Sr<sub>2</sub>PtS<sub>2</sub> (space group Cmcm, #63) / ML-r2SCAN and r2SCAN+rVV10 / static dielectric constant ε<sub>0</sub> 15.3
HfRhIrIn (space group I-4m2, #119) / ML-r2SCAN / predicted energy band gap 0.00 eV
GaAs/In<sub>0.4375</sub>Al<sub>0.5625</sub>As<sub>0.9375</sub>P<sub>0.0625</sub> heterostructure (substrate: In<sub>0.25</sub>Ga<sub>0.75</sub>As(001)) / ML-HSE06 + spin-orbit coupling (remark: this method failed a lab check) / electron barrier from GaAs into In<sub>0.4375</sub>Al<sub>0.5625</sub>As<sub>0.9375</sub>P<sub>0.0625</sub> 0.31 eV
amorphous Si52La40Ta8 oxynitride with 15% N / ML-r2SCAN (remark: a learned potential made the glass) / energy of formation -2.98 eV/atom
Ra<sub>2</sub>P<sub>2</sub>Se<sub>6</sub> (space group P31m, #157) / ML-r2SCAN+rVV10 / G 11.9 GPa
Ag<sub>3</sub>Mn(CO<sub>4</sub>)<sub>2</sub> (space group C2/m, #12) / ML-r2SCAN / electron effective mass m* 2.9 m_0
Nb2O5 (space group Cc) / ML-GW (G₀W₀@r2SCAN) / predicted energy band gap 4.07 eV
wadeite-type K<sub>2</sub>HfSi<sub>3</sub>O<sub>9</sub> / ML-r2SCAN (remark: without LO-TO splitting) / highest phonon wavenumber at q = 0 (without LO–TO splitting) 1159 cm⁻¹
NaBi<sub>2</sub>VO<sub>6</sub> (space group Cc, #9) / ML-r2SCAN+rVV10 / electron effective mass m* 1.97 m_0
Li<sub>3</sub>Zr<sub>6</sub>Al<sub>3</sub>Sb<sub>4</sub>Pd<sub>6</sub> (space group I-43d, #220) / ML-r2SCAN+rVV10 / G 63 GPa
a-Sn-Si-In-O (cation ratio Sn:Si:In = 63:28:9) / ML-r2SCAN+rVV10 (remark: a learned potential made the glass) / formation energy E<sub>f</sub> -2.04 eV/atom
amorphous zirconium-silicon-oxygen (28 at.% Zr, 67 at.% Si and 5 at.% O, 2.610 g/cm3) / ML-r2SCAN (remark: a learned potential made the glass) / DC dielectric constant 19.8
K<sub>2</sub>CuGeO<sub>4</sub> (space group I-4, #82) / ML-r2SCAN+U / bulk modulus B 64 GPa
AlP (110)/Pt<sub>3</sub>In interface / ML-r2SCAN / interface energy 0.03 J m⁻²
CoRh<sub>12</sub>Pt<sub>3</sub> (space group P4/mmm, #123) / ML-r2SCAN / bare plasma frequency ω<sub>pl</sub> 5.90 eV
a-Al-Mg-Ti-O (cation ratio Al:Mg:Ti = 61:32:7) / ML-HSE06 (remark: a learned potential made the glass) / predicted band gap including tail states 4.65 eV
Sc<sub>7</sub>Zn<sub>2</sub>Ga<sub>7</sub>Ag<sub>10</sub> (space group P-6m2, #187) / ML-r2SCAN / resistivity ρ at 300 K 43.2 μΩ cm
ordered Mg<sub>0.4</sub>Cd<sub>0.6</sub>Te<sub>0.2</sub>S<sub>0.8</sub> (space group I-4m2, #119), point defect Li<sub>Cd</sub> / an ML model of the study of a defect (r2SCAN+rVV10, against HSE06's band edges, with one trapped carrier's self-interaction removed) (remark: further charges may be stable) / mid-gap defect formation energy in the most favourable chemical-potential limit 0.09 eV
Ba8InAu2 (space group C2/m) / ML-r2SCAN / bulk modulus B 13.8 GPa
TiRhB<sub>2</sub> (1 1 1) (space group Amm2, #38) / ML-RPBE / CO adsorption energy (RPBE) -1.30 eV
LiSrPrTeO6 (space group Cm), (31-2) surface / ML-r2SCAN / surface energy γ 1.15 J m⁻²
NdOBr (space group P4/nmm, #129) / ML-r2SCAN / hole effective mass 1.72 m_0
Ba (110) coating on SrO-ended cubic perovskite-type SrTiO<sub>3</sub> (001) / ML-r2SCAN+rVV10 (remark: this method failed a lab check) / interfacial cleavage energy 1.04 J m⁻²
La4Zn5P (space group P21/m), (110) surface / ML-RPBE / RPBE-calculated hydrogen adsorption energy ΔE_H* -0.59 eV